uranium oxytelluride (P4/nmm, tetragonal) / ML-r²SCAN / plasma frequency ωp 0.84 eV
Al5GeAs3Te(2-10) surface (P1, triclinic) / ML-r²SCAN+rVV10 / surface energy γ 0.88 J m⁻²